ScCoPtSn [P312] | ML-DFT-r2SCAN | shear modulus 61 GPa
Y6SbO5 [C2/m] | ML-DFT-r2SCAN | shear modulus 59 GPa
Cu2AlTe [R-3m] | ML-DFT-r2SCAN | shear modulus 19 GPa
TiV4Cl4O6 [P-1] | ML-r2SCAN+U | shear modulus 27 GPa
Ta3AlB4 [Pmmm] | ML-DFT-r2SCAN | shear modulus 175 GPa
Mg6ScVO8 [Amm2] | ML-r2SCAN+U | shear modulus 121 GPa
Rb3GeN2 [P6_3/mmc] | ML-DFT-r2SCAN | shear modulus 7 GPa
Sr2Ag2NiO2Se2 [I4/mmm] | ML-DFT-r2SCAN | shear modulus 38 GPa
LuGaFeNiGe [R-3m] | ML-DFT-PBEsol | shear modulus 57 GPa
InGaSn3Ge2Te7 [P42/n] | ML-DFT-r2SCAN | shear modulus 16 GPa
Y6Mn3Zn2CuO15 [P4/nmm] | ML-r2SCAN+U | shear modulus 55 GPa
MgHf4(PO4)6 [R-3] | ML-DFT-r2SCAN | shear modulus 52 GPa
Zr8RhRb3 [P4/mmm] | ML-DFT-r2SCAN | shear modulus 15 GPa
Sc4V2O [I4/mmm] | ML-r2SCAN+rVV10 | shear modulus 54 GPa
Li6Si4TcMoIr3 [P6_3/mmc] | ML-DFT-r2SCAN | shear modulus 79 GPa
MoCo [Cmme] | ML-DFT-r2SCAN | shear modulus 90 GPa
In4Ir3Ge [P4/mmm] | ML-DFT-r2SCAN | shear modulus 40 GPa
Mo2CoSi [P4/nmm] | ML-DFT-r2SCAN | shear modulus 128 GPa
Cs5SbNi2O10 [I4/mmm] | ML-r2SCAN+U | shear modulus 14 GPa
Li7La8Y9Si15 [Imm2] | ML-DFT-r2SCAN | shear modulus 47 GPa
Y4Sb3O [Cmmm] | ML-DFT-r2SCAN | shear modulus 41 GPa
CuAlHf2N4 [Cmmm] | ML-DFT-r2SCAN | shear modulus 120 GPa
Ca2Ir5Si4 [Fmmm] | ML-DFT-r2SCAN | shear modulus 79 GPa
Ba5In2Sn [I4/mcm] | ML-DFT-r2SCAN | shear modulus 10 GPa